Surrogate-model predictions

Task: estimate the surrogate r2SCAN result for Pt_i with charge +2 in ZnSe (zinc-blende).
Answer: kinetic barrier to long-range diffusion 0.78 eV

Task: estimate the estimated r2SCAN result for the 0 state of Mo in interstitial configuration in ZrO2 [P42/nmc] (tetragonal).
Answer: migration energy 1.82 eV

Q: What does ML-predicted HSE06 give for the Ta interstitial with charge +2 in SiGe (ordered zinc-blende)?
A: The long-range migration barrier is 2.2 eV.

Task: estimate the surrogate HSE06 result for interstitial vanadium diffusion in wurtzite aluminum nitride (q=+1).
Answer: migration barrier 2.42 eV

Task: estimate the ML-predicted r2SCAN result for C migration by the interstitial mechanism in Al2O3 [C2/m] (θ-phase, charge +2).
Answer: migration barrier 1.33 eV

Q: What does ML-predicted r2SCAN give for the Mn interstitial with charge +1 in ZnO (wurtzite)?
A: The activation energy for migration is 0.81 eV.

Q: What does estimated HSE06 give for Fe hopping via vacancies in TiO2 [I41/amd] (anatase, on Ti's site, paired with a vacancy of Ti, charge 0)?
A: The migration barrier is 2.6 eV.

Q: What does surrogate r2SCAN give for the +1 state of Mn on Mg moving with a neighbouring V_Mg in MgO [Fm-3m] (rock-salt)?
A: The kinetic barrier to long-range diffusion is 3.02 eV.